| crystal | space group | method | mean electron mass [electron masses] |
|---|---|---|---|
| C6H5AsN2S2 | P-1 | ML-r2SCAN+rVV10 | 3 |
| Ti2ZrO6 | C2/m | ML-r2SCAN | 1.8 |
| Rb3Mn2Br6Cl | Cc | ML-r2SCAN+U+rVV10 | 0.5 |
| Zn3ScAs3 | Ccc2 | ML-r2SCAN | 0.6 |
| C10H8N14O10 | P-1 | ML-r2SCAN+rVV10 | 11 |
| Sc2S3 | Pnma | ML-r2SCAN | 0.7 |
| Bi2Ca9Te6 | Cmc21 | ML-r2SCAN+rVV10, without spin-orbit coupling, over all directions | 0.5 |
| CsScCdSe3 | Cmcm | ML-r2SCAN+rVV10 | 1.3 |
| Sn2Y2Se5 | C2/m | ML-r2SCAN+rVV10 | 0.5 |
| Zr2Mg7KP3O19 | P21/m | ML-r2SCAN | 7 |
| CdK2Cl2F2 | I4/mmm | ML-r2SCAN+rVV10 | 0.5 |
| ErCuSb2Se6 | P21 | ML-r2SCAN+rVV10 | 0.5 |